All results below come from a machine-learned surrogate that estimates what the named method would give; none is a calculation or measurement. Some random noise has been added.

Checked the estimated HSE06 pair binding strength (energy by which the neutral pair lies below its separate neutral constituents) for the 1NN complex of an extra Cr atom between lattice sites with Ta occupying one Si site in silicon and got 1.7 eV.
Q: What is the estimated HSE06 incremental interstitial binding energy for the vacancy-centred BeV cluster in Si (Fd-3m) with an interstitial B atom attached (remark: all defects neutral)? A: about 6.05 eV.
As for the nearest-neighbour pair of Ag substituting for Ge and the Fe-on-Ge substitution in germanium, the neutral binding energy (referenced to the two isolated neutral defects, positive if pairing is favoured) with estimated HSE06 comes out at 0.1 eV.
The table lists the estimated HSE06 neutral-pair binding energy for a defect pair in SiGe with Y occupying one Si site next to substitutional H on the Si site as 2.23 eV.
System: a single S interstitial paired with the Co interstitial at nearest-neighbour distance in Ge (Fd-3m); functional: estimated HSE06; neutral-pair binding energy: 1.40 eV.
Q: What is the estimated HSE06 interstitial binding energy (relative to the existing neutral cluster and a distant neutral interstitial, positive if bound) for B at an interstitial site trapped by a vacant site bordered by three Sn in substitutional positions in Si? A: about 5.10 eV.
The estimated HSE06 number for the pair binding energy of one Al atom in an interstitial position and Si on a host lattice site side by side in Ge (remark: all defects neutral) is about 0.15 eV.
Property: binding energy (neutral pair relative to its separate neutral parts, positive if bound); system: H occupying one Ge site and a single Mn atom replacing Ge in adjacent positions in the Ge lattice; estimated HSE06 value: 1.2 eV.
Q: What is the estimated HSE06 binding energy (separated minus paired, all defects neutral) for a pair of adjacent defects in SiGe comprising substitutional N on the Si site and interstitial vanadium? A: 2.7 eV.
For a system consisting of a dopant-vacancy complex of composition Ga3V in germanium with the Ta_i defect attached, the estimated HSE06 interstitial trapping energy (energy before capture minus energy after, neutral charge states throughout) is 3.0 eV.
Next is interstitial Au and a single vanadium interstitial on neighbouring sites in germanium, where estimated HSE06 puts the pair stabilization energy (energy saved by combining two neutral defects into a neutral complex) at 1.06 eV.
What does estimated HSE06 give for the pairing energy (isolated neutral defects minus neutral pair, positive if bound) of the nearest-neighbour pair of C substituting for Ge and Ag occupying one Ge site in Ge? 0.61 eV.
For the pair binding energy (energy of the isolated neutral defects minus that of the neutral pair) for a single Mn interstitial and an extra Ru atom between lattice sites in adjacent positions in the silicon lattice, the estimated HSE06 value is 0.79 eV.
Estimated HSE06 | SiGe containing the vanadium-on-Ge substitution and a single Si vacancy as nearest neighbours | defect binding energy (pair and separate parts all uncharged, positive means bound) | 2.3 eV
With estimated HSE06, the pair binding strength (energy by which the neutral pair lies below its separate neutral constituents) for a complex of a single Al atom replacing Ge and substitutional Ni on the Ge site at nearest-neighbour separation in SiGe (F-43m) is 0.28 eV.
For the neutral-interstitial binding energy of a vacant site bordered by two Be in substitutional positions in silicon after capturing the W_i defect, estimated HSE06 yields 2.7 eV.
